Machine-learning estimates, not calculations

| crystal | theory | remark | separation work [J/m^2] |
|---|---|---|---|
| hexagonal WN(10-10)/tetragonal CdSiAs₂(110) interface | ML-r2SCAN+rVV10 | this method failed a lab check: work of separation | 0.4 |
| cubic TiW(110) [bcc (110)]/cubic AlP(110) interface | ML-r2SCAN+rVV10 | this method failed a lab check: work of separation | 2.7 |
| half-Heusler TmNiSb(110)/cubic C(111) interface | ML-r2SCAN+rVV10 | - | 3.15 |
| β-Ta₂N(10-10)/monoclinic AsS₂(100) interface | ML-r2SCAN+rVV10 | this method failed a lab check: work of separation | 3.06 |
| hexagonal Hf(10-10)/cementite-type Cr₃C(001) interface | ML-r2SCAN+rVV10 | - | 5.54 |
| P63/mmc C(0001) on I4/mmm Pr2O2Te(101) | ML-r2SCAN+rVV10 | this method failed a lab check: work of separation | 0.31 |
| P2/c YTaO4(010) on R-3m RbHoS2(0001) | ML-r2SCAN+rVV10 | - | 0.21 |
| B2 PrCd(111)/D03 LaMg₃(111) interface | ML-r2SCAN+rVV10 | - | 2.21 |